Approximate values from a learned model (not calculations)

When La3TaO7 (110) deposited on silicon diselenide (010) is calculated with ML-r²SCAN+rVV10 with HSE06 band edges, the valence band discontinuity ΔEv (positive if higher in La3TaO7) is 0.48 eV.

When Dy3CuGeS7 (space group P63) is calculated with ML-r2SCAN, the effective mass (holes) is 1.24 m_0.

We ran ML-r2SCAN on C3H7O2N (space group P-1) and found that its high-frequency relative permittivity is 2.36.

When the (103) surface of CeFe6Ir6 (space group Immm) is calculated with ML-r2SCAN, the DFT-r2SCAN CO adsorption energy is -2.47 eV.

When strontium zinc oxide (space group Cc) is calculated with ML-r2SCAN, the r2SCAN electronic dielectric constant is 3.70.

When Sr4ZrN4 (space group P-1) is calculated with ML-r2SCAN (remark: without LO-TO splitting), the highest Γ-point phonon frequency is 652 cm-1.

We ran ML-r²SCAN+rVV10 on amorphous Hf50Ti29La16Ba5 oxide (remark: a learned potential made the glass) and found that its mass density is 7.13 g/cm3.

We ran ML-RPBE on the (110) surface plane of Na2SeC (space group Imm2) and found that its DFT-RPBE adsorption energy E_ads of C is 4.57 eV.

When C12H14SrN4O10 (space group P-1) is calculated with ML-r²SCAN+rVV10, the estimated E_gap is 2.86 eV.

We ran ML-r2SCAN on glassy Bi57Se29Te14 (remark: a learned potential made the glass) and found that its low-frequency dielectric constant is 37.5.

We ran ML-r²SCAN with HSE06's shift on glassy SiBCaOxNy (Si:B:Ca = 84:9:7, O:N = 27:73) (remark: a learned potential made the glass; this method failed a lab check) and found that its estimated optical band gap (Tauc) is 4.70 eV.

We ran ML-r²SCAN+rVV10 with HSE06 band edges on Bi2GeTe4 (0001) deposited on hexagonal zinc sulfide (10-10) [4H polytype] and found that its valence band discontinuity ΔEv (positive if higher in Bi2GeTe4) is 0.92 eV.

When beryllium silicon nitride (space group Pna2_1) is calculated with ML-r2SCAN, the compression modulus is 237 GPa.

We ran ML-HSE06 on SrHo2PtO5 (space group P4/mbm) (remark: 4f levels left out) and found that its estimated E_gap is 3.99 eV.

When the (023) surface plane of Cl6Ga5 (space group C2/m) is calculated with ML-r2SCAN, the DFT-r2SCAN NH3 adsorption energy is -0.66 eV.

We ran ML-HSE06 on the (111) surface of HfO2 (space group Fm-3m) (from the bulk band edges) and found that its ionization potential is 7.80 eV.